Properties predicted by machine learning for materials that may not exist (not calculations)

According to ML-r2SCAN+D3, amorphous AsTeSe (atomic ratio As:Te:Se = 12:59:29) (remark: a learned potential made the glass) has an estimated E$_{g}$ (without band tails) of 0.99 eV. At the ML-r2SCAN+U, with HSE06's ε∞ level, Ba$_{6}$Sr$_{2}$CaSc$_{4}$MnO$_{17}$ (P$\bar{1}$) shows a static dielectric constant κ of 23.6.